Learned estimates of DFT results for real and hypothetical materials

Q: What does ML-r2SCAN+rVV10 give for a CdF2 (111)/SiGe (110) stack?
A: The interface dipole is -0.30 eV.

Q: What does ML-r2SCAN shifted to the HSE06 gap give for K2FeIO6 [P21/c]?
A: The refractive index at long wavelengths is 2.00.

Q: What does ML-r²SCAN give for InRhO3 [Cmcm, No. 63]?
A: The hole mass (along c) is 1.98 m_e.

Q: What does ML-r²SCAN give for HfSnO4 [Pmmm, No. 47]?
A: The bulk over shear modulus is 2.09.